ML-r²SCAN gives tetragonal Ir4VHf2Si3 (P-4m2) a maximum Drude plasma frequency of 2.53 eV.

ML-r²SCAN gives orthorhombic Pt2Ba2Sb (Immm) a maximum Drude plasma frequency of 5.02 eV.